Machine-learning estimates, not calculations

| Formula | Space group | System | Theory | Result |
|---|---|---|---|---|
| zinc-blende Si0.5Ge0.5 | - | Ga–Ta complex (Ga_Si–Ta_Ge), ordered mixed crystal | ML-hybrid DFT (HSE06) | pairing energy for neutral defects (> 0 is attractive) 1.64 eV |
| cubic GaAs | - | Mo–Si complex (Mo_Ga–Si_As) | ML-hybrid DFT (HSE06) | pairing energy for neutral defects (> 0 is attractive) 1.33 eV |
| 4H-SiC | - | Si–Mn complex (Si_C–Mn_i) | ML-predicted hybrid DFT (HSE06) | pairing energy for neutral defects (> 0 is attractive) 0.38 eV |
| cubic ZnS | - | As–Na complex (As_S–Na_Zn) | surrogate hybrid DFT (HSE06) | pairing energy for Fermi level at the conduction band minimum (> 0 is attractive) -0.75 eV |
| α-Ge | - | Br–In complex (Br_Ge–In_Ge) | ML-hybrid DFT (HSE06) | pairing energy for Br_Ge⁺² + In_Ge⁻¹ -> (Br_Ge–In_Ge)⁺¹ (> 0 is attractive) 1.27 eV |
| α-BeO | - | Se–F complex (Se_O–F_i) | ML-hybrid DFT (HSE06) | pairing energy for Se_O⁺¹ + F_i⁺¹ -> (Se_O–F_i)⁺² (> 0 is attractive) 1.93 eV |
| cubic BAs | - | defect pair of zinc at the boron position and antisite arsenic on the boron sublattice | estimated hybrid DFT (HSE06) | pairing energy for neutral defects (> 0 is attractive) 1.77 eV |
| cubic GaP | - | Li–Si complex (Li_Ga–Si_P) | ML-estimated hybrid DFT (HSE06) | pairing energy for Fermi level at the conduction band minimum (> 0 is attractive) -1.14 eV |
| m-HfO2 | - | Ag–In complex (Ag_Hf–In_Hf) | surrogate hybrid DFT (HSE06) | pairing energy for Ag_Hf⁻¹ + In_Hf⁻¹ -> (Ag_Hf–In_Hf)⁻² (> 0 is attractive) 0.2 eV |
| c-Si | - | Ti–N complex (Ti_Si–N_i) | ML-hybrid DFT (HSE06) | pairing energy for Fermi level at the conduction band minimum (> 0 is attractive) 0.75 eV |
| rutile SnO2 | P42/mnm | Na–Ta complex (Na_Sn–Ta_Sn) | surrogate hybrid DFT (HSE06) | pairing energy for neutral defects (> 0 is attractive) 3.23 eV |
| ceria (CeO2) | Fm-3m | vacancy of Ce next to interstitial Cl | surrogate hybrid DFT (HSE06) | pairing energy for neutral defects (> 0 is attractive) 3.63 eV |
| ZB InP | - | Hf–Sn complex (Hf_In–Sn_In) | ML-estimated hybrid DFT (HSE06) | pairing energy for neutral defects (> 0 is attractive) -0.29 eV |
| argutite (GeO2) | - | S–vacancy complex (S_O–V_Ge) | surrogate hybrid DFT (HSE06) | pairing energy for S_O⁰ + V_Ge⁻² -> (S_O–V_Ge)⁻² (> 0 is attractive) 3.29 eV |
| m-ZrO2 | - | Cl–Hf complex (Cl_O–Hf_Zr) | surrogate hybrid DFT (HSE06) | pairing energy for neutral defects (> 0 is attractive) 0.09 eV |
| monoclinic ordered Hf0.5Zr0.5O2 | Pc | Cu–Ta complex (Cu_Zr–Ta_Hf), ordered mixed crystal | ML-estimated hybrid DFT (HSE06) | pairing energy for Cu_Zr⁺¹ + Ta_Hf⁺¹ -> (Cu_Zr–Ta_Hf)⁺² (> 0 is attractive) 0.15 eV |
| beta-Ga2O3 | C2/m | F–Lu complex (F_O–Lu_Ga) | estimated hybrid DFT (HSE06) | pairing energy for Fermi level in the middle of the gap (> 0 is attractive) 0.11 eV |
| tetragonal SnO | - | Mg–Cr complex (Mg_Sn–Cr_i) | estimated hybrid DFT (HSE06) | pairing energy for Mg_Sn⁰ + Cr_i⁺¹ -> (Mg_Sn–Cr_i)⁺¹ (> 0 is attractive) 1.82 eV |
| β-Si3N4 | P63/m | Zr–K complex (Zr_Si–K_i) | ML-estimated hybrid DFT (HSE06) | pairing energy for Fermi level at the conduction band minimum (> 0 is attractive) 0.18 eV |
| wurtzite AlN | - | Nb–Be complex (Nb_Al–Be_i) | ML-hybrid DFT (HSE06) | pairing energy for Nb_Al⁰ + Be_i⁺² -> (Nb_Al–Be_i)⁺² (> 0 is attractive) 0.81 eV |
| alpha-Al2O3 | - | K–N complex (K_i–N_i) | ML-hybrid DFT (HSE06) | pairing energy for neutral defects (> 0 is attractive) 5.32 eV |
| tetragonal SrTiO3 | - | Cu–Li complex (Cu_Ti–Li_i) | ML-predicted hybrid DFT (HSE06) | pairing energy for neutral defects (> 0 is attractive) 3.23 eV |
| tungstenite (WS2) | P63/mmc | Ba–Cl complex (Ba_W–Cl_i) | ML-predicted hybrid DFT (HSE06) | pairing energy for neutral defects (> 0 is attractive) 1.74 eV |
| CuAu-I ordered InGaAs2 | P-4m2 | F on As's site next to Si on In's site, an ordered alloy | ML-estimated hybrid DFT (HSE06) | pairing energy for F_As⁰ + Si_In⁺¹ + 2 e⁻ -> (F_As–Si_In)⁻¹ (> 0 is attractive) 0.71 eV |
| B4 ZnO | - | Mn–S complex (Mn_Zn–S_O) | ML-hybrid DFT (HSE06) | pairing energy for Mn_Zn⁰ + S_O⁰ -> (Mn_Zn–S_O)⁰ (> 0 is attractive) 0.13 eV |
| monoclinic InGaZnO4 | P2/m | Al–Mn complex (Al_In–Mn_Ga), ordered mixed crystal | ML-predicted hybrid DFT (HSE06) | pairing energy for Fermi level at the conduction band minimum (> 0 is attractive) 0.07 eV |
| α-quartz SiO2 | P3221 | Re on Si's site next to S on O's site | estimated hybrid DFT (HSE06) | pairing energy for Fermi level in the middle of the gap (> 0 is attractive) 0.79 eV |
| 2H-MoS2 | P63/mmc | Ni–O complex (Ni_i–O_i) | estimated hybrid DFT (HSE06) | pairing energy for neutral defects (> 0 is attractive) 0.18 eV |
| rhombohedral perovskite LaAlO3 | - | Hf–Na complex (Hf_La–Na_La) | estimated hybrid DFT (HSE06) | pairing energy for Fermi level at the conduction band minimum (> 0 is attractive) 0.15 eV |
| hexagonal GaN | - | La–Sr complex (La_Ga–Sr_Ga) | ML-estimated hybrid DFT (HSE06) | pairing energy for La_Ga⁰ + Sr_Ga⁻¹ -> (La_Ga–Sr_Ga)⁻¹ (> 0 is attractive) 0.06 eV |
| CaF2 | Fm-3m | Y on Ca's site next to interstitial H | ML-estimated hybrid DFT (HSE06) | pairing energy for Y_Ca⁻¹ + H_i⁻¹ -> (Y_Ca–H_i)⁻² (> 0 is attractive) -0.22 eV |
| bixbyite In2O3 | Ia-3 | Fe–W complex (Fe_In–W_In) | ML-estimated hybrid DFT (HSE06) | pairing energy for neutral defects (> 0 is attractive) 1.53 eV |